formula; space group; method; valence spin splitting coefficient α [eV Å]
InSiP₃; P-1; ML-r2SCAN+SOC; 0.0000
Ga₅Cu₆Sb₃Mo₃O₂₇; Pm; ML-r2SCAN+SOC; 0.0711
Sc₄OsBr₄; C2/c; ML-r2SCAN+SOC; 0.0000
C₁₆H₁₂BrNO₅S; P-1; ML-r2SCAN+SOC; 0.0000
Cd₅OS₄; Cmc2₁; ML-r2SCAN+SOC; 0.0904
AlBr₃NS₂Cl₅; P-1; ML-r2SCAN+SOC; 0.0000
Gd₂GeCl₂; P-3m1; ML-r2SCAN+SOC; 0.0000
CaLaAgTe2Se; Cmcm; ML-r2SCAN+SOC; 0.0000
CaO₃; P-42₁m; ML-r2SCAN+SOC; 0.0328
Ba₂(O₂)F₂; P2₁/c; ML-r2SCAN+SOC; 0.0000
Ba₂InSbS₅; Pnma; ML-r2SCAN+SOC; 0.0000
NaNb2AsS10; C2/c; ML-r2SCAN+SOC; 0.0000
LiGeSeS; P1; ML-r2SCAN+SOC; 0.1701
KNaCS3; C2/m; ML-r2SCAN+SOC; 0.0000
CsAl2S2NO4F8; P21/c; ML-r2SCAN+SOC; 0.0000
CsRb₃NaCeF₉; P2₁; ML-r2SCAN+SOC; 0.0903
C₁₄H₁₂Cl₂BiN₂O₄; C2/c; ML-r2SCAN+SOC; 0.0000
C₁₁H₁₂ClFO₄; P-1; ML-r2SCAN+SOC; 0.0000
CsZn₄P₃; P4/mmm; ML-r2SCAN+SOC; 0.0000
Cs₂NaInF₆; R-3m; ML-r2SCAN+SOC; 0.0000
K₂Ga₂As₂O; I4/mmm; ML-r2SCAN+SOC; 0.0000
Li3Ta3O8F4; P63/mmc; ML-r2SCAN+SOC; 0.0000
Tl2AgAlF6; Fm-3m; ML-r2SCAN+SOC; 0.0000
K₂CeO₃; C2/m; ML-r2SCAN+SOC; 0.0000
RbNaCd₂P₂; P-3m1; ML-r2SCAN+SOC; 0.0000
NH₃SO₃; Pbca; ML-r2SCAN+SOC; 0.0000
Na₂AgLuCl₆; R3; ML-r2SCAN+SOC; 0.1274
BaSrLiTa₃O₁₀; P4/mmm; ML-r2SCAN+SOC; 0.0000
PbSbO2Br; Cmcm; ML-r2SCAN+SOC; 0.0000
K₂CsBiF₆; R3; ML-r2SCAN+SOC; 0.0656
Ge₁₁F₂₁GaO₆; P-1; ML-r2SCAN+SOC; 0.0000
LiBaAcIrO₆; F-43m; ML-r2SCAN+SOC; 0.0329